These calculated values have been blurred a little, so none is exact

[approximate HSE06] monoclinic O2Zr (P2_1/c), substitutional Ge on the Zr site adjacent to substitutional Ge on the Zr site: E_b for Ge_{Zr}^0 + Ge_{Zr}^+1 ⇌ (Ge_{Zr}–Ge_{Zr})^+1 (positive = bound) = 0.42 eV
[approximate HSE06] alpha-quartz O2Si, substitutional Mg on the Si site adjacent to K in an interstitial position (remark: the host may rearrange around Mg_Si–K_i(+1); Mg_Si–K_i(+1) may not be converged; the host may rearrange around Mg_Si(0)): E_b for Mg_{Si}^0 + K_{i}^+1 ⇌ (Mg_{Si}–K_{i})^+1 (positive = bound) = 1.87 eV
[approximate HSE06] cubic TeZn (F-43m), substitutional N on the Te site adjacent to H in an interstitial position (remark: the host may rearrange around N_Te–H_i(-2)): E_b for N_{Te}^-1 + H_{i}^-1 ⇌ (N_{Te}–H_{i})^-2 (positive = bound) = 0.69 eV
[approximate HSE06] α-Al2O3 (R-3c), Si on Al's site next to Y on Al's site (remark: Si_Al–Y_Al(-3) may not be converged; some electrons of Si_Al–Y_Al(-3) may be the host's own; some electrons of Si_Al(-3) may be the host's own): E_b for Si_{Al}^-3 + Y_{Al}^0 ⇌ (Si_{Al}–Y_{Al})^-3 (positive = bound) = 1.18 eV
[approximate HSE06] monoclinic HfO4Zr (Pc), substitutional La on the Hf site adjacent to substitutional Mg on the Hf site, modeled as an ordered alloy (remark: the host may rearrange around Mg_Hf(0)): E_b for La_{Hf}^-1 + Mg_{Hf}^0 ⇌ (La_{Hf}–Mg_{Hf})^-1 (positive = bound) = 0.91 eV
[approximate HSE06] monoclinic HfO2 (P2_1/c), substitutional N on the O site adjacent to substitutional Ta on the Hf site (remark: N_O–Ta_Hf(+6) has rearranged away from the named sites; N_O–Ta_Hf(+6) may not be converged; the host may rearrange around N_O(+6); N_O(+6) may not be converged): E_b for Fermi level at the host's own trapped hole's level (positive = bound) = -1.65 eV
[approximate HSE06] zircon (O4SiZr), substitutional La on the Zr site adjacent to substitutional N on the O site (remark: La_Zr–N_O(+5) may not be converged; the host may rearrange around La_Zr–N_O(+5); N_O(+5) can rearrange into a lower defect; N_O(+5) may not be converged; the host may rearrange around N_O(+5)): E_b for La_{Zr}^0 + N_{O}^+5 ⇌ (La_{Zr}–N_{O})^+5 (positive = bound) = 1.11 eV
[approximate HSE06] wurtzite ZnO (P63mc), Cu on Zn's site next to S on O's site (remark: Cu_Zn–S_O can rearrange into a lower defect): E_b for neutral defects (positive = bound) = 0.32 eV
[approximate HSE06] cubic Y2O3 (Ia-3), F on O's site next to F on O's site: E_b for E_F at midgap (positive = bound) = 0.34 eV
[approximate HSE06] 2H-S2W, substitutional O on the S site adjacent to a vacancy on the S sublattice: E_b for O_{S}^0 + V_{S}^0 ⇌ (O_{S}–V_{S})^0 (positive = bound) = -0.15 eV
[approximate HSE06] HfSiO4 (I41/amd), F on O's site next to a vacancy of Si (remark: the host may rearrange around F_O–v_Si(+2); a lower state of F_O–v_Si(+2) may be missing; F_O–v_Si can rearrange into a lower defect; v_Si(+1) can rearrange into a lower defect; the host may rearrange around v_Si(+1); v_Si can rearrange into a lower defect): E_b for F_{O}^+1 + V_{Si}^+1 ⇌ (F_{O}–V_{Si})^+2 (positive = bound) = 3.47 eV
[approximate HSE06] Si-I, B at a substitutional site adjacent to Cu in an interstitial position: E_b for neutral defects (positive = bound) = 1.67 eV